Estimated by a model fitted to DFT

At the ML-HSE06 level, diffusion of the Na_Ga-V_Ga complex in β-Ga2O3 (space group C2/m) (-5 charge state) shows a migration barrier of 1.91 eV.